ML estimates for possibly hypothetical materials

ML-r²SCAN+rVV10 with HSE06 band edges run on trigonal CdAs₂O₆(101̄0) contacted by CaF2-type NiSi₂(111) (remark: this method failed a lab check) finished: electron injection barrier = 0.29 eV
ML-r²SCAN+rVV10 with HSE06 band edges run on P21/m MoTe2(001) on P63mc AlN(10-10) (remark: this method failed a lab check) finished: electron injection barrier = 3.65 eV
ML-r²SCAN+rVV10 with HSE06 band edges run on Fm-3m TiN(100) on Cmcm Sr3Sn2O7(100) (remark: this method failed a lab check) finished: electron injection barrier = -0.21 eV
ML-r²SCAN+rVV10 with HSE06 band edges run on P6/mmm BaAg5(0001) on R-3m Ca2Pt3O8(0001) (remark: this method failed a lab check) finished: electron injection barrier = 1.00 eV
ML-r²SCAN+rVV10 with HSE06 band edges run on hexagonal In₂Se₃(101̄0) contacted by tetragonal TaAs(001) (remark: this method failed a lab check) finished: electron injection barrier = 0.56 eV
ML-r²SCAN+rVV10 with HSE06 band edges run on tetragonal Sr₂TiO₄(001) contacted by tetragonal Ti₄O₅(001) (remark: this method failed a lab check) finished: electron injection barrier = -0.06 eV
ML-r²SCAN+rVV10 with HSE06 band edges run on 4H SiC(101̄0) contacted by monoclinic CoGe(001) (remark: this method failed a lab check) finished: electron injection barrier = 1.85 eV
ML-r²SCAN+rVV10 with HSE06 band edges run on Pm-3m SrHg(100) on I-42d AgAlTe2(110) (remark: this method failed a lab check) finished: electron injection barrier = 0.78 eV
ML-r²SCAN+rVV10 with HSE06 band edges run on hexagonal CdS(112̄0) contacted by orthorhombic CrB(010) (remark: this method failed a lab check) finished: electron injection barrier = 0.06 eV
ML-r²SCAN+rVV10 with HSE06 band edges run on tetragonal Ca₄As₂O(101) contacted by fcc Cu(111) (remark: this method failed a lab check) finished: electron injection barrier = 0.70 eV
ML-r²SCAN+rVV10 with HSE06 band edges run on trigonal Mg₃Sb₂(101̄1) contacted by tetragonal TiAl₃(101) (remark: this method failed a lab check) finished: electron injection barrier = 0.03 eV
ML-r²SCAN+rVV10 with HSE06 band edges run on cubic GaP(110) contacted by orthorhombic Y₃Ge₄(001) (remark: this method failed a lab check) finished: electron injection barrier = 1.30 eV
ML-r²SCAN+rVV10 with HSE06 band edges run on rhombohedral KLaO₂(101̄4) contacted by hexagonal Ti(0001) (remark: this method failed a lab check) finished: electron injection barrier = 0.75 eV
ML-r²SCAN+rVV10 with HSE06 band edges run on rhombohedral MgTiO₃(0001) contacted by ζ-Fe2N-type W₂C(010) (remark: this method failed a lab check) finished: electron injection barrier = 0.64 eV
ML-r²SCAN+rVV10 with HSE06 band edges run on α-SrTa₂O₆(100) contacted by monoclinic Pd₇Se₂(001) (remark: this method failed a lab check) finished: electron injection barrier = 1.01 eV
ML-r²SCAN+rVV10 with HSE06 band edges run on orthorhombic Sb₂Se₃(100) contacted by hexagonal YSi₂(112̄0) (remark: this method failed a lab check) finished: electron injection barrier = 0.13 eV
ML-r²SCAN+rVV10 with HSE06 band edges run on orthorhombic Ca₂SnO₄(111) contacted by L12 NbRh₃(100) (remark: this method failed a lab check) finished: electron injection barrier = 0.86 eV
ML-r²SCAN+rVV10 with HSE06 band edges run on tetragonal CaMoO₄(112) contacted by hexagonal Ti₂GaC(0001) (remark: this method failed a lab check) finished: electron injection barrier = 0.37 eV
ML-r²SCAN+rVV10 with HSE06 band edges run on Fm-3m Ni(111) on Pnma MoO3(100) (remark: this method failed a lab check) finished: electron injection barrier = 0.24 eV
ML-r²SCAN+rVV10 with HSE06 band edges run on trigonal Ag₂BaS₂(0001) contacted by 3C-Ag(111) (remark: this method failed a lab check) finished: electron injection barrier = 0.66 eV
ML-r²SCAN+rVV10 with HSE06 band edges run on orthorhombic BaZnF₄(010) contacted by cubic Fe(100) (remark: this method failed a lab check) finished: electron injection barrier = 0.86 eV
ML-r²SCAN+rVV10 with HSE06 band edges run on vacancy-ordered double perovskite Cs₂ZrCl₆(111) contacted by monoclinic TaAs₂(100) (remark: this method failed a lab check) finished: electron injection barrier = 1.36 eV
ML-r²SCAN+rVV10 with HSE06 band edges run on tetragonal SnO₂(100) contacted by Fe2P-type Pd₂Si(101̄0) (remark: this method failed a lab check) finished: electron injection barrier = -0.34 eV
ML-r²SCAN+rVV10 with HSE06 band edges run on orthorhombic BeSiN₂(010) contacted by hexagonal NdGa₂(101̄1) (remark: this method failed a lab check; 4f levels left out) finished: electron injection barrier = 3.36 eV
ML-r²SCAN+rVV10 with HSE06 band edges run on ReO3-type ScF₃(110) contacted by orthorhombic Nb₂B₃(010) (remark: this method failed a lab check) finished: electron injection barrier = 2.02 eV
ML-r²SCAN+rVV10 with HSE06 band edges run on I4/mmm ZrH2(112) on P-62m CaP(10-10) (remark: this method failed a lab check) finished: electron injection barrier = 0.22 eV
ML-r²SCAN+rVV10 with HSE06 band edges run on cubic antiperovskite Sr₃BiN(100) contacted by hexagonal Pt₂B(0001) (remark: this method failed a lab check) finished: electron injection barrier = 0.71 eV
ML-r²SCAN+rVV10 with HSE06 band edges run on cubic GaP(110) contacted by cubic Mo₃Ga(110) (remark: this method failed a lab check) finished: electron injection barrier = 1.30 eV
ML-r²SCAN+rVV10 with HSE06 band edges run on rhombohedral MgCN₂(011̄2) contacted by Fe2P-type Pd₂Si(101̄0) (remark: this method failed a lab check) finished: electron injection barrier = 2.55 eV
ML-r²SCAN+rVV10 with HSE06 band edges run on trigonal CaZn₂P₂(101̄1) contacted by body-centered cubic K(111) (remark: this method failed a lab check) finished: electron injection barrier = 0.52 eV
ML-r²SCAN+rVV10 with HSE06 band edges run on cubic BaSnO₃(100) contacted by cubic Fe(100) (remark: this method failed a lab check) finished: electron injection barrier = -0.43 eV
ML-r²SCAN+rVV10 with HSE06 band edges run on Fm-3m Fe3Si(111) on Pmn21 Cu2HgSiSe4(010) (remark: this method failed a lab check) finished: electron injection barrier = 0.34 eV